| compound | symmetry | method | result |
|---|---|---|---|
| strontium metaborate | Pbcn | ML-r2SCANh | electronic permittivity 2.58 |
| Mg2Sr2NaO2F5 | I4/mmm | ML-r2SCAN and r2SCAN+rVV10 | electronic permittivity 2.51 |
| TaTi5Zr5CoCa4O28 | P1 | ML-r2SCAN | electronic permittivity by r2SCAN 5.07 |
| Ga3Ba3SbSi2O14 | P321 | ML-HSE06 | electronic permittivity 3.08 |
| Al2SePo2 | I41md | ML-HSE06 | electronic permittivity 6.70 |
| TlNaSO | I41/amd | ML-r2SCAN | electronic permittivity 6.71 |
| CuCrO4 | Cmcm | ML-r2SCAN | electronic permittivity by r2SCAN 5.78 |
| CuAgF5 | C2/c | ML-r2SCAN+U and HSE06 | electronic permittivity 4.70 |
| InSb2RhO6 | C2/m | ML-r2SCAN | electronic permittivity by r2SCAN 6.41 |
| CuZnW2O8 | P-3m1 | ML-HSE06 | electronic permittivity 3.50 |
| BaW8O16 | P-1 | ML-HSE06 | electronic permittivity 6.71 |
| Nd3AgCdS7 | P63 | ML-HSE06 | electronic permittivity 7.26 |
| Nb6TiZrHg2Ag6O24 | R3 | ML-r2SCAN | electronic permittivity 6.27 |
| SnSrCl6 | R-3 | ML-PBE0 | electronic permittivity 2.72 |
| TlKO2 | Fd-3m | ML-r2SCAN | electronic permittivity by r2SCAN 4.76 |
| praseodymium oxysulfide | P63/mmc | ML-r2SCAN | electronic permittivity 4.88 |